Crystal, Symmetry, Case, Functional, Remark, Result
MgAg2SiTe4, #121, vanadium-on-magnesium substitution, ML-HSE06, further charges may be stable, transition level above valence band (+1/0) 0.15 eV
Au6Ru4InZn14Ti4, #156, -, ML-r2SCAN, -, plasma frequency 2.73 eV